Machine-learning estimates, not calculations

surrogate HSE06 run on HfO2 (hafnia) [Pca21], defect pair of Ni replacing Hf and Sc replacing Hf (remark: shallow levels aren't counted) finished: transition level above valence band (-2/-3) = 1.85 eV